{"compound": "a-Se39Te36Ge15S10", "method": "ML-r²SCAN+D3", "remark": "a learned potential made the glass", "energy of formation per atom [eV/atom]": -0.03}